Within ML-r²SCAN, ZrO$_{2}$ covered by crystalline Pt$_{3}$Pd, with 2 interfacial O atoms per nm² (remark: a learned potential made the glass; this method failed a lab check) is found to have an effective work function (EWF) of 5.61 eV. Within ML-r²SCAN, ZrO$_{2}$ covered by IrMo (remark: a learned potential made the glass; this method failed a lab check) is found to have an effective work function (EWF) of 4.33 eV. W3Si on amorphous Al2O3 was studied in ML-r²SCAN (remark: a learned potential made the glass; this method failed a lab check), where its effective work function (EWF) equals 4.15 eV. Within ML-r²SCAN, ZrO$_{2}$ covered by PtSi (remark: a learned potential made the glass; this method failed a lab check) is found to have an effective work function (EWF) of 4.19 eV.